According to ML-r2SCAN with HSE06 band edges, Ti2N on AlP(110) (remark: this method failed a lab check) has an n-type SBH of 0.64 eV. According to ML-r2SCAN with HSE06 band edges, Zr₃Cu₄Si₂ in contact with 3C-SiC(001) (remark: this method failed a lab check) has an n-type SBH of 0.29 eV.